Estimates, from a fitted model

For each compound: ML-estimated band gap [eV]; ML-estimated volume per atom [Å³]; ML-estimated heat of formation [eV/atom]; ML-estimated Debye temperature [K]
CH5N2HgBr3 3.07 16.8 -0.31 144
CuKAsSe3 1.35 26 -0.51 178
In2Te3O12 3.04 12.2 -1.3 409
Rb2NaYb0.6Y0.4F6 (Fm-3m) 5.23 17.0 -3.6 298
K4Zn2Sb2S7 2.68 27 -1.0 209
La4Si3S6O6 4.22 18.3 -2.7 337
AgScZrO4 3.72 13.3 -3.0 393
ZnK2O2 3.73 17.8 -1.6 309
SbSe2 (Pnnm) 1.15 27 -0.21 173
Tl0.25Cs0.75IO4 2.98 19.1 -0.73 175
GeW2O6 1.03 10.8 -2.0 483
LiSb0.11Mn1.89O4 (Fd-3m) 1.21 10.1 -2.1 476
Ti0.03Zr0.97O2 (Fm-3m) 4.67 11.3 -3.8 596
Ga4I3S10 2.48 27 -0.57 193
Fe2O7SSe 2.98 12.6 -1.4 388
Pb4SnGa5S12 2.21 24 -0.72 212
Sr2GaSe4 2.09 28 -1.6 210
BaTiSO6 3.39 13.9 -2.6 392
GaCeCsS4 2.68 28 -1.7 212
OsSe4 0.86 23 -0.24 179
Cs2S9Sb2Y2 2.23 28 -1.3 200
RbH2Cl3O9 7.87 14.6 -0.50 230
AgPH7O6 4.44 9.5 -1.2 302
AuAs0.75P0.25O4 (C2/c) 2.67 14.8 -1.0 209